YIr/Si(001) interface, with segregated La
functional: ML-r²SCAN
specific interfacial energy: -0.37 J m⁻²

Ag₃Sn/3C-SiC(110) interface
functional: ML-r²SCAN
specific interfacial energy: 2.28 J m⁻²

ScB₂/Cd₂SeTe(110) interface
functional: ML-r²SCAN
specific interfacial energy: 0.84 J m⁻²

Zr5Si3 on O-terminated diamond(111)
functional: ML-r²SCAN
specific interfacial energy: -5.47 J m⁻²

Sn₄As₃/SiGe(110) interface
functional: ML-r²SCAN
specific interfacial energy: 0.58 J m⁻²

Bi/ZnO(0001) interface
functional: ML-r²SCAN
specific interfacial energy: 0.97 J m⁻²

Ti₃Au/β-Ga₂O₃(100) interface
functional: ML-r²SCAN
specific interfacial energy: -3.31 J m⁻²

ScAs/Ge(001) interface
functional: ML-r²SCAN
specific interfacial energy: 0.97 J m⁻²

TaC on InAlP2(110)
functional: ML-r²SCAN
specific interfacial energy: 1.11 J m⁻²

Cd/AlN(0001) interface
functional: ML-r²SCAN
specific interfacial energy: 1.75 J m⁻²

NbB₂/ZnTe(001) interface
functional: ML-r²SCAN
specific interfacial energy: 1.34 J m⁻²

Ru2Si on ZnSe(110)
functional: ML-r²SCAN
specific interfacial energy: 1.41 J m⁻²

ErAu/β-Ga₂O₃(100) interface
functional: ML-r²SCAN
specific interfacial energy: -4.20 J m⁻²

PdPb₂/ZnO(10-10) interface
functional: ML-r²SCAN
specific interfacial energy: 0.94 J m⁻²

YCu5 on BeTe(110)
functional: ML-r²SCAN
specific interfacial energy: 0.07 J m⁻²

LaPd3 on GaN(0001)
functional: ML-r²SCAN
specific interfacial energy: 1.18 J m⁻²

Ta₃B₄/AlN(000-1) interface
functional: ML-r²SCAN
specific interfacial energy: 2.72 J m⁻²

Hf₂Ga₃/Cd₂SeTe(110) interface
functional: ML-r²SCAN
specific interfacial energy: 0.75 J m⁻²

PdCu₃/InAlAs₂(001) interface
functional: ML-r²SCAN
specific interfacial energy: 0.67 J m⁻²

VAu₂/N-terminated diamond(001) interface
functional: ML-r²SCAN
specific interfacial energy: 3.00 J m⁻²

TaC/InAlP₂(001) interface
functional: ML-r²SCAN
specific interfacial energy: 1.00 J m⁻²

IrGa on Si(110), with segregated Ir
functional: ML-r²SCAN
specific interfacial energy: -0.28 J m⁻²

Ti₂Pd₃/O-terminated diamond(001) interface
functional: ML-r²SCAN
specific interfacial energy: -4.45 J m⁻²

TiPt₈/InP(001) interface
functional: ML-r²SCAN
specific interfacial energy: -0.01 J m⁻²